| Formula | Space group | System | Functional | Remark | Result |
|---|---|---|---|---|---|
| BaZnCrTeO$_{8}$ | P2/c | Cr vacancy, growth conditions most conducive to defect formation | ML-r2SCAN+rVV10 with HSE06 band edges | further charges may be stable | formation energy with Fermi level in mid gap 5.33 eV |
| CdAlSbTe | R3m | Zn at the Cd position | an ML model of the study of a defect (r2SCAN+rVV10, against HSE06's band edges) | further charges may be stable | defect's formation energy in mid-gap, under the growth that favours it 0.06 eV |